Machine-learning estimates, not calculations

PrCd(110) on ThNiSn(100); ML-r²SCAN+rVV10 (remark: this method failed a lab check: work of separation); separation work: 1.95 J m-2
MgGeAs2(100) on InS(101); ML-r²SCAN+rVV10; separation work: 0.83 J m-2
Fm-3m K2S(111) on R3m RbIO3(11-20); ML-r²SCAN+rVV10; separation work: 0.29 J m-2
Ti2C(111) on ZnTe(110); ML-r²SCAN+rVV10 (remark: this method failed a lab check: work of separation); separation work: 2.4 J m-2
P42/mnm RuO2(110) on R-3m RbHoSe2(10-14); ML-r²SCAN+rVV10 (remark: this method failed a lab check: work of separation); separation work: 1.03 J m-2
Pm-3m YbPd(110) on Pa-3 MgSe2(110); ML-r²SCAN+rVV10 (remark: this method failed a lab check: work of separation); separation work: 2.72 J m-2
Co2Si(101) on WC(10-10); ML-r²SCAN+rVV10; separation work: 4.74 J m-2
Pm-3m NdHg(111) on P63/mmc Pt2B(0001); ML-r²SCAN+rVV10; separation work: 3.07 J m-2
Cu(110) on Ba3In2O6(001); ML-r²SCAN+rVV10 (remark: this method failed a lab check: work of separation); separation work: 1.19 J m-2
ZrIr3(111) on SnSe(100) [Pnma]; ML-r²SCAN+rVV10 (remark: this method failed a lab check: work of separation); separation work: 1.96 J m-2
InP(110) on KInTe2(110); ML-r²SCAN+rVV10; separation work: 0.85 J m-2
Pm-3m ScPt3(100) on Fm-3m CsH(100); ML-r²SCAN+rVV10 (remark: this method failed a lab check: work of separation); separation work: 1.62 J m-2
NbAs(103) on Ni2In3(0001); ML-r²SCAN+rVV10; separation work: 1.75 J m-2
SiO2(001) [P41212] on Sr2Si(100); ML-r²SCAN+rVV10; separation work: 2.79 J m-2
cubic GeTe(100) on LaYO3(100); ML-r²SCAN+rVV10; separation work: 0.81 J m-2
NdGa2(0001) on Cu2HgSiS4(010); ML-r²SCAN+rVV10 (remark: this method failed a lab check: work of separation); separation work: 2.08 J m-2